Predictions of a model fitted to DFT for real and hypothetical materials (not simulated directly):

CaNb5S6 (C2/m, monoclinic) by ML-r²SCAN → speed of longitudinal sound waves 6.2 km s⁻¹
SiCaMnGaO5 (C2) by ML-r2SCAN+U → speed of longitudinal sound waves 6.6 km s⁻¹
Ba2Ga4SnGe3 (P-4m2) by ML-r²SCAN → speed of longitudinal sound waves 3.6 km s⁻¹
TeAs2S6 (P-3m1, trigonal) by ML-r2SCAN+rVV10 → speed of longitudinal sound waves 4.1 km s⁻¹
Ca2Pd8As (Amm2, orthorhombic) by ML-r²SCAN → speed of longitudinal sound waves 4.5 km s⁻¹
SrMnOSe (P4/m, tetragonal) by ML-r²SCAN → speed of longitudinal sound waves 4.3 km s⁻¹
HfRuPd4 (F-43m, cubic) by ML-r²SCAN → speed of longitudinal sound waves 5.0 km s⁻¹
Rh2SiAl (I4/mmm) by ML-r²SCAN → speed of longitudinal sound waves 6.3 km s⁻¹
VRuMo (C2/m, monoclinic) by ML-r²SCAN → speed of longitudinal sound waves 6.5 km s⁻¹
MgTaGe4 (I-4m2) by ML-r²SCAN → speed of longitudinal sound waves 4.9 km s⁻¹
TaBeSb (Fdd2, orthorhombic) by ML-r²SCAN → speed of longitudinal sound waves 4.9 km s⁻¹
Mn2Ga9Sb (P63/mcm) by ML-r²SCAN → speed of longitudinal sound waves 4.0 km s⁻¹